Properties predicted by machine learning for known or invented materials (not simulated directly).

With ML-DFT-r2SCAN, we obtain for RbHf2N3 (P-3m1) a magnetic moment of 0.000 μB per atom. With ML-DFT-r2SCAN, we obtain for tetragonal V₃Cu₁₈IrPd₄Pt₆ (P4/mmm) a magnetic moment of 0.001 μB per atom. With ML-DFT-r2SCAN, we obtain for Pu8AgAl2Pb4N4 (Pmm2) a magnetic moment of 0.937 μB per atom. With ML-r²SCAN+rVV10, we obtain for orthorhombic Y₅Al₂Sb₂ (Cmce) a magnetic moment of 0.098 μB per atom. With ML-r²SCANh, we obtain for hexagonal Zn₂C (P6₃/mmc) a magnetic moment of 0.000 μB per atom. Calculations on monoclinic Sc₆Ni₂SbS₇ (C2/m) with ML-DFT-r2SCAN yield a magnetic moment of 0.001 μB per atom. Calculations on hexagonal TaSi₂N₄ (P6̄m2) with ML-DFT-r2SCAN yield a magnetic moment of 0.045 μB per atom. With ML-DFT-r2SCAN, we obtain for Cr2FePb3 (Cmmm) a magnetic moment of 0.327 μB per atom. Calculations on rhombohedral BaNp₂O₃(PO₄)₂ (R3̄m) with ML-DFT-r2SCAN yield a magnetic moment of 0.156 μB per atom. With ML-DFT-r2SCAN, we obtain for trigonal Li₂La₃Mg₄Mn₁₂Ge₁₆ (P3m1) a magnetic moment of 0.001 μB per atom. Calculations on InBiSb2O8 (P2/c) with ML-DFT-r2SCAN yield a magnetic moment of 0.000 μB per atom. Calculations on ZrMoSb4 (Cm) with ML-r²SCANh yield a magnetic moment of 0.000 μB per atom. Calculations on Au6GaSn2 (C2/m) with ML-DFT-r2SCAN yield a magnetic moment of 0.000 μB per atom. With ML-DFT-r2SCAN, we obtain for orthorhombic Ti₅AsPd₈Pb (Immm) a magnetic moment of 0.001 μB per atom. With ML-r²SCAN+rVV10, we obtain for ZrRhP (Pnma) a magnetic moment of 0.000 μB per atom. Calculations on hexagonal Ca₂₆Mg₆Pt₉Au₃ (P6̄) with ML-DFT-PBEsol yield a magnetic moment of 0.001 μB per atom.